Surrogate-model predictions

hafnium silicate (110) [I4_1/amd] covered by BaPd(010) [Cmcm] by ML-predicted r²SCAN+rVV10 (remark: this method failed a lab check: work of separation) -> separation work 0.61 J/m^2
titanium dioxide (100) [P4_2/mnm] covered by chromium dioxide (100) [P4_2/mnm] by ML-predicted r²SCAN+rVV10 (remark: this method failed a lab check: work of separation) -> separation work 2.52 J/m^2
RbSmO2(10-11) [R-3m] covered by yttrium hexaboride (110) [Pm-3m] by ML-predicted r²SCAN+rVV10 (remark: this method failed a lab check: work of separation) -> separation work 1.5 J/m^2
vanadium(110) coating on scandium disilicate (110) by ML-predicted r²SCAN+rVV10 (remark: this method failed a lab check: a work of adhesion's change between two substrates) -> ideal work of separation (W_sep) 1.71 J/m^2
diiridium phosphide (110) [Fm-3m] covered by titanium diantimonide (110) [I4/mcm] by ML-predicted r²SCAN+rVV10 -> separation work 2.72 J/m^2
zirconium monosulfide (001) [P4/nmm] covered by iridium oxide (110) [P4_2/mnm] by ML-predicted r²SCAN+rVV10 -> separation work 2.82 J/m^2
thorium monoselenide (100) [Fm-3m] covered by niobium-tin(100) [Pm-3n] by ML-predicted r²SCAN+rVV10 -> separation work 2.06 J/m^2
HgCdO2(100) [C2/m] covered by calcium bromide (010) [Pnnm] by ML-predicted r²SCAN+rVV10 -> separation work 0.88 J/m^2
sodium lutetium sulfide (10-14) [R-3m] covered by lead titanate (100) [P4mm] by ML-predicted r²SCAN+rVV10 -> separation work 1.64 J/m^2
chrome carbide (001) [Pnma] covered by zirconium monotelluride (10-11) [P-6m2] by ML-predicted r²SCAN+rVV10 -> separation work 3.16 J/m^2
lithium iodide (100) [Fm-3m] covered by lead sulfide (100) [Fm-3m] by ML-predicted r²SCAN+rVV10 -> separation work 0.49 J/m^2
Cmcm TiSi2(010) on P4/mmm K2PdCl4(201) by ML-predicted r²SCAN+rVV10 (remark: this method failed a lab check: work of separation) -> separation work 1.42 J/m^2